Surrogate-model predictions for real and hypothetical materials (not calculations).

ML-r2SCAN meta-GGA gives amorphous Si₀.₅Ta₀.₄₅Sc₀.₀₅O₂.₂ (remark: a learned potential made the glass) an energy of formation (E_form) of -3.0 eV/atom.

ML-r2SCAN meta-GGA predicts that a dilute Pd dopant in bcc tungsten has a solution energy referenced to the solute's elemental chemical potential of 1.5 eV.

ML-r2SCAN+rVV10 predicts that amorphous Ta2O5–WO3–SiO2 (32.5 mol% Ta2O5, 47.7 mol% WO3, 19.9 mol% SiO2) (remark: a learned potential made the glass) has a Young's modulus of 57 GPa.

ML-r2SCAN with HSE06 band edges gives Ga_La in Ba₂Sr₂La₂Ga₂O₁₃ (I4/mmm, No. 139) (remark: further charges may be stable) an ε(+1/0) − Ev of 0.9 eV.

ML-DD-RSH-CAM gives a substitutional N impurity at the Au site in La4Au2O9 (No. 114) (remark: further charges may be stable) an acceptor ionization energy (0/-1) of 3.4 eV.

ML-r2SCAN+rVV10 gives AgMg (110) on YF₃ (001) (remark: this method failed a lab check) a work of separation of 0.9 J m-2.

ML-HSE06 + spin-orbit coupling gives the Ge/Ga₀.₆₈₇₅In₀.₃₁₂₅As interface (substrate: InP(001)) (remark: this method failed a lab check) a CBO (In₀.₃₁₂₅Ga₀.₆₈₇₅As − Ge) of -0.1 eV.

ML-r2SCAN meta-GGA gives ZrV₂O₆ (Pnma, No. 62) an estimated band gap of 0.3 eV.

ML-r2SCAN and r2SCAN+rVV10 predicts that FrAuCl₄ (C2/c, No. 15) has an electronic contribution to the dielectric constant of 3.2.

ML-r2SCAN+rVV10 gives C₇H₁₁KO₉P (P1̄, No. 2) a rigidity modulus of 10 GPa.

ML-r2SCAN with HSE06 band edges predicts that La on Sr's site in Sr7Pb(SbO3)6 (R-3) (in the growth that favours it most) (remark: further charges may be stable) has a defect formation energy E^f for a mid-gap Fermi level of 0.3 eV.

ML-r2SCAN+rVV10 predicts that a (001)-oriented surface of Tl₂LaBiSe₄ (P2/m, No. 10) has an ionisation energy of 4.5 eV.